README: all listed values are machine-learned estimates of what the stated method would give and should not be cited as calculations or measurements. Some random noise has been added.

We report the ML-HSE06 defect-pair binding energy for an interstitial C atom and the Ag_i defect in adjacent positions in the monoclinic HfO2 lattice (remark: all defects neutral) as 2.5 eV.
The entry for the 1NN complex of C occupying one As site with interstitial Fe in BAs (F-43m) records the ML-HSE06 pair stabilization energy (energy saved by combining two neutral defects into a neutral complex) as 1.72 eV.
Q: What is the ML-HSE06 neutral complex binding energy for monolayer WS2 containing substitutional Sn on the W site and Ni occupying one W site as nearest neighbours? A: about 1.1 eV.
ML-HSE06 puts the binding energy (drop in energy from two distant neutral defects to one neutral pair) for a pair of adjacent defects in zinc-blende GaAs comprising a single Na interstitial and one H atom in place of a host As atom at 1.5 eV.
Our ML-HSE06 estimate of the defect binding energy (pair and separate parts all uncharged, positive means bound) for monolayer WS2 with Bi substituting for S sitting right next to a vacancy left by a missing W atom is about 1.8 eV.
Next is the F_Mo substitutional defect and an adsorbed Au atom in adjacent positions in the monolayer MoTe2 lattice, where ML-HSE06 puts the neutral binding energy (referenced to the two isolated neutral defects, positive if pairing is favoured) at about 3.3 eV.
Next is InGaAs2 with Na occupying one In site sitting right next to Ru occupying one In site, where ML-HSE06 puts the defect-pair binding energy (all species neutral, positive for attraction) at 0.38 eV.
Checked the ML-HSE06 neutral-pair binding energy for the nearest-neighbour pair of substitutional Sb on the O site and vanadium on the Zr sublattice in monoclinic ZrO2 and got 4.54 eV.
With exchange and correlation described by ML-HSE06, the pair stabilization energy (energy saved by combining two neutral defects into a neutral complex) for the nearest-neighbour configuration of a vacant P site and the Sr-on-Ga substitution in zinc-blende GaP is 4.3 eV.
The defect-pair binding energy (all species neutral, positive for attraction) obtained with ML-HSE06 for the first-neighbour pair formed by a single P atom replacing N and Cd substituting for Si in Si3N4 is 1.8 eV.
